Machine-learning estimates, not calculations

{"compound": "theta-Al2O3", "system": "substitutional N on the O site adjacent to C occupying one O site", "method": "ML-predicted HSE06", "remark": "shallow levels aren't counted", "energy of the -2/-3 transition above the valence band top [eV]": 5.32}
{"compound": "ZB InP", "system": "one Mn atom in an interstitial position and the Mo_In substitutional defect on neighbouring sites", "method": "ML-predicted HSE06", "remark": "shallow levels aren't counted", "ε(+2/+1) − E_V [eV]": 0.62}
{"compound": "zinc-blende BN", "system": "complex of Mg at a site normally held by B and a single C atom replacing N at nearest-neighbour separation", "method": "estimated HSE06", "remark": "shallow levels aren't counted", "transition level above valence band (-1/-2) [eV]": 2.93}
{"compound": "BeO", "system": "Pd interstitial, q = +2, wurtzite", "method": "estimated HSE06", "diffusion barrier [eV]": 1.36}
{"compound": "hexagonal La2O3", "system": "complex of K on the La site and interstitial Fe", "method": "surrogate HSE06", "remark": "shallow levels aren't counted", "+2/+1 level relative to the VBM [eV]": 1.08}
{"compound": "MgO", "space_group": "Fm-3m", "system": "Br atom at an interstitial site in the +3 charge state, rock-salt", "method": "ML-predicted r2SCAN", "activation energy for migration [eV]": 2.51}
{"compound": "BAs", "space_group": "F-43m", "system": "N in interstitial configuration in charge state +3, zinc-blende", "method": "ML-HSE06", "diffusion barrier [eV]": 1.82}
{"compound": "InGaZnO4", "space_group": "P2/m", "system": "one Sc atom in place of a host Ga atom immediately neighbouring N substituting for O, an ordered alloy", "method": "estimated HSE06", "binding energy of the 0 complex [eV]": -0.21}
{"compound": "cubic Y2O3", "system": "interstitial Li next to interstitial Y", "method": "surrogate HSE06", "binding energy (positive if they attract) (Li_i(+1) + Y_i(0) → Li_i–Y_i(+1)) [eV]": 0.43}
{"compound": "wurtzite GaN", "space_group": "P63mc", "system": "nearest-neighbor pair of a beryllium atom at an interstitial site and substitutional selenium on the nitrogen sublattice", "method": "ML-estimated HSE06", "binding energy (positive if they attract) (Se_N(+1) + Be_i(+2) + 2 e⁻ → Se_N–Be_i(+1)) [eV]": -0.3}
{"compound": "4H-SiC", "system": "extra, interstitial Cu atom beside a Cr interstitial", "method": "estimated HSE06", "remark": "shallow levels aren't counted", "(+1/0) level measured from the valence band maximum [eV]": 2.27}
{"compound": "monoclinic ZrO2", "system": "nearest-neighbor pair of Si substituting for Zr and substitutional Be on the Zr sublattice", "method": "ML-estimated HSE06", "fixed-charge binding energy for Be_Zr(-2) + Si_Zr(-1) → Be_Zr–Si_Zr(-3) [eV]": 0.37}